{"formula": "NbTa/a-Al2O3 interface", "xc": "ML-r2SCAN", "remark": "a learned potential made the glass", "work per unit area to separate the interface without relaxation [J m⁻²]": 2.99}
{"formula": "crystalline RuCoN2/a-HfO2 interface", "xc": "ML-r2SCAN", "remark": "a learned potential made the glass", "work per unit area to separate the interface without relaxation [J m⁻²]": 1.79}
{"formula": "TaLa/a-Al2O3 interface", "xc": "ML-r2SCAN", "remark": "a learned potential made the glass", "work per unit area to separate the interface without relaxation [J m⁻²]": 2.65}
{"formula": "crystalline Tc3Mo on amorphous ZrO2 with 7 O/nm² between them", "xc": "ML-r2SCAN", "remark": "a learned potential made the glass", "work per unit area to separate the interface without relaxation [J m⁻²]": 2.48}
{"formula": "largely disordered BaZr/a-HfO2 interface", "xc": "ML-r2SCAN", "remark": "a learned potential made the glass", "work per unit area to separate the interface without relaxation [J m⁻²]": 2.96}
{"formula": "TaV/a-SiO2 interface", "xc": "ML-r2SCAN", "remark": "a learned potential made the glass", "work per unit area to separate the interface without relaxation [J m⁻²]": 2.49}
{"formula": "largely disordered FeRu on amorphous ZrO2", "xc": "ML-r2SCAN", "remark": "a learned potential made the glass", "work per unit area to separate the interface without relaxation [J m⁻²]": 2.25}
{"formula": "largely disordered BeHf/a-HfO2 interface, with 4.5 interfacial O atoms per nm²", "xc": "ML-r2SCAN", "remark": "a learned potential made the glass", "work per unit area to separate the interface without relaxation [J m⁻²]": 3.71}
{"formula": "MgPt/a-Al2O3 interface, with 7 interfacial O atoms per nm²", "xc": "ML-r2SCAN", "remark": "a learned potential made the glass", "work per unit area to separate the interface without relaxation [J m⁻²]": 3.29}
{"formula": "Ca3Ni/a-Al2O3 interface", "xc": "ML-r2SCAN", "remark": "a learned potential made the glass", "work per unit area to separate the interface without relaxation [J m⁻²]": 2.52}
{"formula": "crystalline NbZr/a-ZrO2 interface", "xc": "ML-r2SCAN", "remark": "a learned potential made the glass", "work per unit area to separate the interface without relaxation [J m⁻²]": 3.96}
{"formula": "Fe3Si/a-SiO2 interface", "xc": "ML-r2SCAN", "remark": "a learned potential made the glass", "work per unit area to separate the interface without relaxation [J m⁻²]": 0.85}
{"formula": "AgMo/a-ZrO2 interface, with 7 interfacial O atoms per nm²", "xc": "ML-r2SCAN", "remark": "a learned potential made the glass", "work per unit area to separate the interface without relaxation [J m⁻²]": 2.48}
{"formula": "Cu3Co/a-SiO2 interface", "xc": "ML-r2SCAN", "remark": "a learned potential made the glass", "work per unit area to separate the interface without relaxation [J m⁻²]": 0.50}
{"formula": "Hf3Sb/a-Al2O3 interface", "xc": "ML-r2SCAN", "remark": "a learned potential made the glass", "work per unit area to separate the interface without relaxation [J m⁻²]": 1.72}
{"formula": "Zn3Cr/a-SiO2 interface", "xc": "ML-r2SCAN", "remark": "a learned potential made the glass", "work per unit area to separate the interface without relaxation [J m⁻²]": 0.16}
{"formula": "crystalline MoZrC2/a-Al2O3 interface", "xc": "ML-r2SCAN", "remark": "a learned potential made the glass", "work per unit area to separate the interface without relaxation [J m⁻²]": 1.31}
{"formula": "Bi3Ir/a-Al2O3 interface", "xc": "ML-r2SCAN", "remark": "a learned potential made the glass", "work per unit area to separate the interface without relaxation [J m⁻²]": 0.16}
{"formula": "RuGa/a-SiO2 interface", "xc": "ML-r2SCAN", "remark": "a learned potential made the glass", "work per unit area to separate the interface without relaxation [J m⁻²]": 0.20}
{"formula": "La3Si on amorphous Al2O3", "xc": "ML-r2SCAN", "remark": "a learned potential made the glass", "work per unit area to separate the interface without relaxation [J m⁻²]": 3.04}
{"formula": "crystalline V3TaN4 on amorphous HfO2", "xc": "ML-r2SCAN", "remark": "a learned potential made the glass", "work per unit area to separate the interface without relaxation [J m⁻²]": 1.95}
{"formula": "Cd3Ta/a-ZrO2 interface, with 4.5 interfacial O atoms per nm²", "xc": "ML-r2SCAN", "remark": "a learned potential made the glass", "work per unit area to separate the interface without relaxation [J m⁻²]": 2.66}
{"formula": "PtRe on amorphous HfO2", "xc": "ML-r2SCAN", "remark": "a learned potential made the glass", "work per unit area to separate the interface without relaxation [J m⁻²]": 1.94}
{"formula": "NiW/a-ZrO2 interface", "xc": "ML-r2SCAN", "remark": "a learned potential made the glass", "work per unit area to separate the interface without relaxation [J m⁻²]": 2.56}
{"formula": "Ru3Si on amorphous SiO2", "xc": "ML-r2SCAN", "remark": "a learned potential made the glass", "work per unit area to separate the interface without relaxation [J m⁻²]": 0.65}
{"formula": "Al3Ti/a-Al2O3 interface, with 2 interfacial O atoms per nm²", "xc": "ML-r2SCAN", "remark": "a learned potential made the glass", "work per unit area to separate the interface without relaxation [J m⁻²]": 1.83}
{"formula": "C3Pd/a-HfO2 interface", "xc": "ML-r2SCAN", "remark": "a learned potential made the glass", "work per unit area to separate the interface without relaxation [J m⁻²]": 1.47}
{"formula": "BaPb/a-ZrO2 interface", "xc": "ML-r2SCAN", "remark": "a learned potential made the glass", "work per unit area to separate the interface without relaxation [J m⁻²]": 1.96}
{"formula": "AgAl on amorphous HfSiO4", "xc": "ML-r2SCAN", "remark": "a learned potential made the glass", "work per unit area to separate the interface without relaxation [J m⁻²]": 0.85}
{"formula": "crystalline WZr/a-ZrO2 interface", "xc": "ML-r2SCAN", "remark": "a learned potential made the glass", "work per unit area to separate the interface without relaxation [J m⁻²]": 4.07}
{"formula": "Cd3Si/a-Al2O3 interface", "xc": "ML-r2SCAN", "remark": "a learned potential made the glass", "work per unit area to separate the interface without relaxation [J m⁻²]": 0.73}
{"formula": "W3Cd/a-ZrO2 interface", "xc": "ML-r2SCAN", "remark": "a learned potential made the glass", "work per unit area to separate the interface without relaxation [J m⁻²]": 1.36}